formula  functional  remark  modulus of elasticity [GPa]
amorphous C40Si54H6 at 2.134 g/cm³  ML-r²SCAN+rVV10  a learned potential made the glass  131
a-GeSiSeS (atomic ratio Ge:Si:Se:S = 9:14:57:20)  ML-r²SCAN+rVV10  a learned potential made the glass  12
a-Ba₄₂.₂Si₅.₂O₅₂.₆  ML-r²SCAN+rVV10  a learned potential made the glass  39
a-Al₃₃.₉Si₂.₇Zr₂.₃O₆₁  ML-r²SCAN+rVV10  a learned potential made the glass  153
amorphous Si54Zr37Ir9 oxynitride with 21% N  ML-r²SCAN+rVV10  a learned potential made the glass  109
amorphous Al50La25Y13Hf12 oxide  ML-r²SCAN+rVV10  a learned potential made the glass  111
a-Ga₃₃.₈Ba₃.₇Al₃.₃O₅₉.₃  ML-r²SCAN+rVV10  a learned potential made the glass  101
FeZrYCo amorphous alloy (atomic ratio Fe:Zr:Y:Co = 50:25:14:11)  ML-DFT-r2SCAN  a learned potential made the glass; the modulus is about 15% above a fully relaxed glass's  82